Approximate values from a learned model for known or invented materials.

Calculations on ZrMoSe4 (space group Pmc21) with ML-r²SCAN+U yield a bulk modulus K of 31 GPa.